Machine-learning estimates for known or invented materials (not calculations):

With ML-r²SCAN, we obtain for FeCo3Ge4 [Im-3m] a heat of formation of 0.1 eV/atom.
Calculations on GeCu2SnSe4 [Ama2] with ML-HSEsol yield a heat of formation of -0.3 eV/atom.
Calculations on Sr3CrTi2O9 [P-3m1] with ML-r²SCAN yield a heat of formation of -3.2 eV/atom.
Calculations on Rb42AlIn9Sb24 [P21/m] with ML-r²SCAN+rVV10 yield a heat of formation of -0.6 eV/atom.
Calculations on La2ThZrGe3Ir4Pd8 [Cmcm] with ML-r²SCAN yield a heat of formation of -0.8 eV/atom.
With ML-r²SCAN, we obtain for Ti2Os [I4/mmm] a heat of formation of -0.5 eV/atom.
Calculations on Li8TlPb2BiO12 [C2] with ML-r²SCAN yield a heat of formation of -1.6 eV/atom.
With ML-r²SCAN, we obtain for Nb3Ag3TeRh [Pmmm] a heat of formation of -0.1 eV/atom.
With ML-HSE06+D3, we obtain for Tl2CaSe4 [R-3m] a heat of formation of -0.8 eV/atom.
With ML-r²SCAN, we obtain for La3Co2Au2 [C2/m] a heat of formation of -0.4 eV/atom.
Calculations on Sb3AsTe6 [R3] with ML-r²SCAN yield a heat of formation of 0.0 eV/atom.
Calculations on SrIrCuSi2 [I-4m2] with ML-r²SCAN yield a heat of formation of -0.6 eV/atom.
With ML-r²SCAN, we obtain for La2Ge3Sb2P3 [P1] a heat of formation of -0.7 eV/atom.
With ML-r²SCAN, we obtain for Al4P2O11 [P2_1/c] a heat of formation of -2.9 eV/atom.
With ML-vdW-DF-cx, we obtain for MnTi3S6 [P-31c] a heat of formation of -1.3 eV/atom.
With ML-r²SCAN, we obtain for HoFe8Bi2 [Immm] a heat of formation of 0.1 eV/atom.
With ML-r²SCAN, we obtain for Li2ThWN4 [Pc] a heat of formation of -1.2 eV/atom.
Calculations on Zn4Si2Sn2GeN18 [P4/nmm] with ML-r²SCAN yield a heat of formation of 0.0 eV/atom.
Calculations on Zr8Nb4Sn2CN6 [P-3m1] with ML-r²SCAN yield a heat of formation of -1.3 eV/atom.
Calculations on La5Bi4Te [R-3m] with ML-rev-vdW-DF2 yield a heat of formation of -1.2 eV/atom.
With ML-r²SCAN+rVV10, we obtain for Sb2SCl [R-3m] a heat of formation of -0.4 eV/atom.
Calculations on In2Ga3Bi2 [C2/m] with ML-r²SCAN+rVV10 yield a heat of formation of 0.1 eV/atom.
With ML-r²SCAN, we obtain for Gd8Te9W2O43 [P-421m] a heat of formation of -2.1 eV/atom.
Calculations on Ra2AlIn2SiBi2O12 [P21] with ML-r²SCAN+rVV10 yield a heat of formation of -2.3 eV/atom.